Output of a DFT surrogate for known or invented materials (not calculations):

[ML-r2SCAN meta-GGA] Tb6ZrMnO12 (P21/m): mean electron mass = 1.07 electron masses
[ML-HSE06 with spin–orbit coupling] Zn0.3125Cd0.125Mg0.5625S0.4375Se0.5625/Zn0.0625Cd0.9375S on InAs(110) (remark: this method failed a lab check): electron barrier from the first layer into the second = -0.62 eV
[ML-r2SCAN+rVV10] Ag2PdCl6 (R-3): predicted band gap = 1.02 eV
[ML-r2SCAN meta-GGA] Rb2ScPuO6(110) slab (Fm-3m): surface energy = 0.84 J/m²
[ML-RPBE] TmCuGa3 (I4mm), (110) surface: adsorption energy of H by RPBE = -0.11 eV
[ML-r2SCAN on a learned potential's paths] Cs3KCd2Sn2 (Pm), Cs migration by the interstitial mechanism, path: the easiest: migration barrier = 0.19 eV
[ML-r2SCAN+rVV10] 1L GeS in contact with HfTe2: unrelaxed work of separation = 0.27 J/m²
[ML-r2SCAN meta-GGA] CaGa2O4 (P2/m): mean electron mass = 0.35 electron masses
[ML-r2SCAN meta-GGA] glassy (Al2O3)0.439(Nb2O5)0.316(HfO2)0.246 (remark: a learned potential made the glass): static dielectric constant = 14.7
[ML-DD-RSH-CAM] BaPd2S4 (P21/m), Cl dopant on a S site (remark: further charges may be stable): transition level above valence band (0/-1) = 1.25 eV
[ML-r2SCAN+rVV10] CuAu(101) on a zinc blende-structured BN(110) substrate (remark: this method failed a lab check): work of separation = 0.92 J/m²
[ML-r2SCAN+rVV10 with HSE06 band edges] Sn(100) on BaO-ended BaTiO3(001) (cubic perovskite structure): electron barrier = 1.17 eV